Estimated by a model fitted to DFT

At the ML-predicted r2SCAN level, Mo interstitial in charge state +1 in Ga2O3 (C2/m) (β-phase) shows a diffusion barrier of 0.69 eV.

According to estimated HSE06, N at a Si site beside Al replacing a C atom in 4H-SiC (P63mc) (remark: shallow levels aren't counted) has a E(+1/0) − E_VBM of 0.83 eV.

According to estimated HSE06, a vacant O site beside Ti replacing a La atom in rhombohedral LaAlO3 (remark: shallow levels aren't counted) has a 0/-1 thermodynamic level (from VBM) of 4.41 eV.

At the ML-estimated HSE06 level, a nearest-neighbor pair of an extra, interstitial nitrogen atom and a V_F vacancy in fluorite CaF2 (remark: shallow levels aren't counted) shows a +3/+2 level, VBM-referenced of 1.8 eV.

According to ML-estimated r2SCAN, Zr_int in charge state +4 in wurtzite GaN has a rate-limiting migration barrier of 1.74 eV.

At the ML-HSE06 level, the Bi_Si-Fe_i pair in diamond cubic Si (Fd-3m) shows an equilibrium binding energy at the valence band's top of -0.37 eV.

At the estimated HSE06 level, a complex of substitutional C on the Se site and the Al_W substitutional defect at nearest-neighbour separation in bulk 2H-WSe2 shows a neutral complex dissociation energy of 0.5 eV.

At the ML-predicted HSE06 level, the first-neighbour pair formed by substitutional F on the O site and the Be-on-Sn substitution in α-SnO (P4/nmm) shows a fixed-charge binding energy (q = -1) of 0.73 eV.

According to ML-predicted HSE06, a Na_i interstitial beside an extra, interstitial C atom in C (Fd-3m) (remark: shallow levels aren't counted) has a 0/-1 ionization level above the VBM of 3.5 eV.

At the surrogate HSE06 level, an extra O atom between lattice sites as a nearest neighbour of one Te atom in place of a host O atom in zincite (ZnO) (remark: shallow levels aren't counted) shows a +2/+1 charge-state transition energy above the VBM of 0.84 eV.

At the ML-predicted HSE06 level, As on In's site next to interstitial O in zinc-blende InP (F-43m) (remark: shallow levels aren't counted) shows a ε(+2/+1) above the valence band maximum of 0.6 eV.

At the ML-predicted HSE06 level, a nearest-neighbor pair of an oxygen interstitial and magnesium at a hafnium site in monoclinic HfO2 shows a complex binding energy, Mg_Hf(0) + O_i(0) → Mg_Hf–O_i(0) of 1.41 eV.

At the surrogate HSE06 level, the nearest-neighbour pair of Mo on the Al sublattice and Na on the Al sublattice in α-Al2O3 (R-3c) shows a binding energy evaluated at the valence band's top of -0.27 eV.

According to ML-predicted HSE06, La on the Zr site beside As substituting for O in monoclinic ZrO2 (P21/c) (remark: shallow levels aren't counted) has a +6/+4 level, VBM-referenced of 1.01 eV.

At the ML-HSE06 level, C at a Zn site paired with Cl in place of one S atom in zinc-blende ZnS (F-43m) shows a Fermi-level-dependent binding energy at the valence band's top of -0.65 eV.

At the surrogate HSE06 level, As on O's site next to Sc on Y's site in bixbyite Y2O3 (remark: shallow levels aren't counted) shows a transition level above valence band (+3/+2) of 1.91 eV.

At the estimated HSE06 level, an As_Si substitution paired with interstitial potassium in alpha-quartz SiO2 (P3221) shows a pair binding energy for a Fermi level at the conduction band's bottom of 0.68 eV.

At the estimated HSE06 level, a complex of S in place of one O atom and substitutional Si on the In sublattice in InGaZnO4 (P2/m) (an ordered alloy) (remark: shallow levels aren't counted) shows a transition level for +5/+3 relative to the VBM of 0.4 eV.

At the ML-predicted HSE06 level, the As_O-Ge_Zr complex in Hf0.5Zr0.5O2 in hafnia's polar orthorhombic form, with Hf and Zr in alternate (001) planes shows a binding energy for all-neutral constituents of 1.32 eV.

According to surrogate HSE06, an extra H atom between lattice sites with an interstitial C atom as its nearest neighbour in wurtzite AlN (remark: shallow levels aren't counted) has a transition level above valence band (-1/-3) of 5.03 eV.

At the ML-estimated HSE06 level, S in place of one O atom next to a Na atom at an interstitial site in rock-salt MgO shows a binding energy (positive if they attract) (between neutral defects) of 0.13 eV.

At the ML-HSE06 level, Al on Si's site next to S on O's site in zircon-type HfSiO4 (remark: shallow levels aren't counted) shows a +5/+3 level, VBM-referenced of 0.64 eV.

According to ML-HSE06, a complex of substitutional Ni on the Sn sublattice and Re replacing a Sn atom in rutile SnO2 (remark: shallow levels aren't counted) has a ε(+3/+2) − E_V of 0.16 eV.

According to estimated r2SCAN, the +4 state of interstitial Si in CdTe (F-43m) (zinc-blende) has a migration energy of 1.34 eV.